Estimates for ideal, clean interfaces

film of Rb₂Se₃(010) on SrHfO₃(010)
functional: ML-predicted r2SCAN+rVV10
W_sep: 0.78 J/m^2

I4/mmm WSi2(001) on R-3 BaSnF6(10-10)
functional: ML-predicted r2SCAN+rVV10
remark: this method failed a lab check: work of separation
W_sep: 0.58 J/m^2

film of β-Co(111) on Ba₃SnO(111)
functional: ML-predicted r2SCAN+rVV10
W_sep: 2.15 J/m^2

film of hexagonal C(0001) on HfSiO₄(101)
functional: ML-predicted r2SCAN+rVV10
remark: this method failed a lab check: work of separation
W_sep: 0.39 J/m^2